Estimates, from a fitted model

ML-estimated Debye temperature [K]
SrFe₂, 245
Zr₁.₇Ni₂Sn₁.₃, 353
SnIr₀.₀₃Te₀.₉₇PbO, 160
WCd (Pnma), 276
BaMn₂GaAsO₃, 326
Sr₃Al₂P₄, 334
Ge₂Ir₅Si, 257
K₆Sc₂Mn₉TeAs₁₀, 244
Ba₀.₈₅Y₀.₁₅NiGe, 227
MgCe₂MnO₆ (R3̄), 459
Cr₂BCl₉, 210
CsPSe₂ (Pbca), 128
Mn₅AlSb₄, 257
CaNiAs, 308
Zn5In4Sb5, 191
Cu₂Hg₂O₇, 211
MgIn₂Fe, 257
GdPt4Ge12, 208
Tb₃ScC, 247
SrRhBi₂, 172
AlSi₅Sn₂, 383
BaMn₄Co₃O₁₂, 501
LaCo₃C₂, 445
YB₀.₁₉Rh₃C₀.₈₁, 361
AlInSeS₂, 239
RbGd₂Te₄Cu, 175
Si₃Re₂C₄, 601
Ge₂PdSb, 270
MoAs, 440
TlP₂Ir₂, 226
DyFeIn (Pnma), 250
CeMn₄P₁₂, 645